Predictions of a model fitted to DFT for real and hypothetical materials.

With ML-DFT (r2SCAN), we obtain for Zn-doped Co at 450 K a free energy of solute segregation to grain boundaries of -0.16 eV.
Calculations on Sr$_2$B$_2$O$_5$(001) with an Ir$_2$P(110) overlayer with ML-r2SCAN+rVV10 with HSE06 band edges (remark: this method failed a lab check) yield a Schottky barrier height for electrons of 2.65 eV.
With ML-r2SCAN+U, we obtain for Co3(BO3)2 (space group P21212) a hole effective mass m$_p$* of 9.5 mₑ.
Calculations on the a-Al$_2$O$_3$/crystalline V$_3$MgC$_4$ interface, interfacial oxygen 2 nm⁻² with ML-DFT (r2SCAN) (remark: a learned potential made the glass) yield an unrelaxed work of separation of 2.65 J/m^2.
With ML-r2SCAN+rVV10, we obtain for Ba12GaPd2Rh3 (space group P21/m) an estimated E$_g$ of 0.00 eV.
Calculations on V2Pd3Si2 (space group R3m) with ML-DFT (r2SCAN) yield a compression modulus of 163 GPa.
With ML-HSE06 + SOC, we obtain for the GaSb$_{0.6875}$P$_{0.3125}$/In$_{0.9375}$Al$_{0.0625}$As$_{0.25}$P$_{0.75}$ heterojunction, coherently strained to (001)-oriented InP (remark: this method failed a lab check) a hole barrier from the first layer into the second layer of 0.78 eV.
With ML-r2SCAN+rVV10, we obtain for SbAsP$_2$ (space group #160) an estimated E$_g$ of 0.00 eV.